Surrogate-model predictions

compound; space group; system; functional; remark; result
beta-Ga2O3; C2/m; interstitial Be next to interstitial Li; ML-predicted HSE06; -; binding energy at E_F = mid-gap -0.56 eV
bixbyite In2O3; Ia-3; Cl_i interstitial paired with interstitial F; ML-HSE06; -; binding energy of the complex formed via Cl_i(+1) + F_i(-1) → Cl_i–F_i(0) 0.71 eV
bixbyite Sc2O3; -; W_Sc substitution beside F on the O site; surrogate HSE06; shallow levels aren't counted; +1/0 charge-state transition energy above the VBM 4.68 eV
wurtzite ZnO; -; H_i-Zn_i complex; ML-estimated HSE06; shallow levels aren't counted; +3/+1 level relative to the VBM 2.21 eV
GaN; P63mc; diffusing Ru interstitials, q = +1, wurtzite; estimated r2SCAN; -; energy barrier for diffusion (excluding formation) 1.49 eV
diamond cubic Si; -; complex of Ag substituting for Si and the N_i defect at nearest-neighbour separation; ML-predicted HSE06; shallow levels aren't counted; +1/0 ionization level above the VBM 0.21 eV
2H-MoS2; P63/mmc; Ti occupying one Mo site and a single In atom replacing Mo side by side; ML-HSE06; shallow levels aren't counted; transition level above valence band (-2/-3) 0.98 eV
α-Ge; -; substitutional sodium on the germanium sublattice next to tin in place of one germanium atom; surrogate HSE06; -; pair binding energy (Na_Ge(-2) + Sn_Ge(0) → Na_Ge–Sn_Ge(-2)) 0.14 eV
GaP; -; Pd in interstitial configuration with charge 0, zinc-blende; ML-estimated r2SCAN; -; hopping barrier for long-range diffusion 0.45 eV
monoclinic HfO2; P21/c; nearest-neighbour configuration of a single As atom replacing O and a single N interstitial; ML-predicted HSE06; -; equilibrium binding energy at the host's own trapped hole's level -3.2 eV
4H-SiC; P63mc; P on Si's site next to S on Si's site; ML-predicted HSE06; -; binding energy evaluated at mid-gap -0.66 eV
alpha-Al2O3; R-3c; first-neighbour pair formed by Cu on the Al sublattice and the Ti-on-Al substitution; estimated HSE06; shallow levels aren't counted; ε(0/-1) above the valence band maximum 3.27 eV
alpha-quartz SiO2; P3221; Sn at a Si site paired with a V_Si vacancy; ML-predicted HSE06; shallow levels aren't counted; -2/-4 level below the conduction band minimum 2.06 eV
zinc-blende ZnS; -; W interstitial [+2]; ML-r2SCAN; -; hopping barrier for long-range diffusion 1.14 eV
rutile SnO2; -; complex of Ca at a Sn site and Mn replacing a Sn atom; ML-predicted HSE06; -; binding energy of the neutral pair 1.62 eV
MgO; Fm-3m; nearest-neighbor pair of a Ba atom occupying a Mg site and B on the Mg site; ML-predicted HSE06; shallow levels aren't counted; CBM-referenced depth of ε(-1/-2) 0.02 eV
zinc-blende GaAs; -; complex of Sc in place of one Ga atom and a F_i interstitial; ML-estimated HSE06; shallow levels aren't counted; transition level above valence band (+1/-1) 0.2 eV
cuprite (Cu2O); -; nearest-neighbor pair of Si replacing a Cu atom and a Ba atom occupying a Cu site; estimated HSE06; shallow levels aren't counted; E(+1/0) − E_VBM 1.28 eV
zinc-blende GaSb; -; substitutional Te on the Sb sublattice next to an O atom at an interstitial site; ML-predicted HSE06; -; equilibrium binding energy at the conduction band's bottom 0.17 eV
HfZrO4; Pc; interstitial Mn diffusion, ordered ferroelectric, charge +2; estimated r2SCAN; -; migration enthalpy 2.42 eV
AlN; P63mc; Mo on interstitial sites carrying total charge 0, wurtzite; ML-predicted HSE06; -; migration barrier 2.31 eV
bixbyite Y2O3; -; Zr occupying one Y site and I occupying one O site on neighbouring sites; ML-predicted HSE06; -; binding energy (positive if they attract) (I_O(+3) + Zr_Y(+1) → I_O–Zr_Y(+4)) -0.39 eV
zinc-blende CdTe; -; substitutional As on the Te sublattice paired with Mo at a Cd site; ML-predicted HSE06; -; binding energy when E_F lies at the conduction band's bottom 0.21 eV
zinc-blende SiGe; F-43m; Sb on Si's site next to interstitial Cu, an ordered alloy; ML-estimated HSE06; -; charge-neutral pair binding energy 0.67 eV